| Formula | Symmetry | System | Theory | Remark | Result |
|---|---|---|---|---|---|
| Bi10Y5Br3N2O20 | P-1, no. 2 | Pb at the Bi position (Pb_Bi) | ML-HSE06 | further charges may be stable | (0/-) thermodynamic transition level above the valence band edge 0.60 eV |
| Pnma P2O5 (100)/P-3m1 HfS2 (0001) heterointerface | - | - | ML-r²SCAN+rVV10 with HSE06 band edges | - | band offset VBM(P2O5) − VBM(HfS2) -4.55 eV |
| Pnma ZrGe(001) on Cmcm Sr3Sn2O7(100) | - | - | ML-r²SCAN+rVV10 with HSE06 band edges | this method failed a lab check | n-type Schottky barrier height 0.10 eV |
| La2TeS2 | P-3m1, no. 164 | - | ML-r²SCAN+rVV10 | - | average electron effective mass 0.73 m0 |
| GaZn2I8 | Cm, no. 8 | - | ML-r²SCAN+U+rVV10 | - | average electron effective mass 3.2 m0 |
| P-31m BaSb2O6 (10-11)/R3m Sb2TeSe2 (0001) heterointerface | - | - | ML-r²SCAN+rVV10 with HSE06 band edges | - | band offset VBM(BaSb2O6) − VBM(Sb2TeSe2) -3.11 eV |
| La2Ir | Cmcm | - | ML-r²SCAN | - | enthalpy of formation -0.65 eV/atom |
| PdNi2Se4 | Imma, no. 74 | (121)-oriented surface | ML-r²SCAN+rVV10 | - | surface energy 0.78 J/m^2 |
| CdSSe (Se content 6.25%)/InGaAs (In content 12.5%) heterojunction, strained to GaAs (001) | - | - | ML-HSE06 + SOC | this method failed a lab check | band offset CBM(In0.125Ga0.875As) − CBM(CdS0.9375Se0.0625) 0.42 eV |
| MnCaBaF7 | P2_1/c, no. 14 | (001)-oriented surface, from the bulk band edges | ML-r²SCAN+U | - | ionization potential 6.32 eV |
| CdBe2S3 | Fdd2 | (010) surface | ML-r²SCAN+rVV10 | - | surface energy 0.68 J/m^2 |
| BaAs2O6 | C2/c, no. 15 | Sn at the As position (Sn_As) | ML-r²SCAN with HSE06 band edges | further charges may be stable | (+/0) thermodynamic transition level above the valence band edge 0.70 eV |
| melt-quenched amorphous silicon strontium oxynitride (Sr/(Si+Sr) = 0.05, N/(N+O) = 0.27) | - | - | ML-r²SCAN | a learned potential made the glass | formation energy E_f -2.33 eV/atom |
| MgAs2 | I4122 | Si on As's site, in the growth that favours it most | ML-r²SCAN with HSE06 band edges | further charges may be stable | formation energy with the Fermi level at midgap 1.84 eV |
| TiSb2PtO6 | P1, no. 1 | - | ML-r²SCAN+U | without LO-TO splitting | highest Γ-point phonon frequency 767 cm-1 |
| amorphous Fe73Al27 oxide | - | - | ML-r²SCAN+rVV10 | a learned potential made the glass | ΔEf -2.39 eV/atom |